Values estimated by a neural network for materials that may not exist:

| Compound | Space group | Theory | Remark | Highest Γ-point phonon frequency [1/cm] |
|---|---|---|---|---|
| Sr23Si8TeO40 | P2 | ML-r2SCAN meta-GGA | without LO-TO splitting | 985 |
| GaSnTaO6 | #163 | ML-r2SCAN meta-GGA | without LO-TO splitting | 787 |
| AgZn3O4 | #136 | ML-r²SCAN0 | without LO-TO splitting | 628 |
| Ra5Hf4S13 | #139 | ML-r²SCAN+rVV10 | without LO-TO splitting | 404 |
| TlMnGaF6 | #149 | ML-r²SCAN+U | without LO-TO splitting | 503 |
| NdMgSbO5 | #129 | ML-r2SCAN meta-GGA | without LO-TO splitting | 800 |
| Rb2W3O10 | #15 | ML-r²SCANh | without LO-TO splitting | 994 |
| BaBi2Ta2O9 | Cmc21 | ML-HSEsol | without LO-TO splitting | 944 |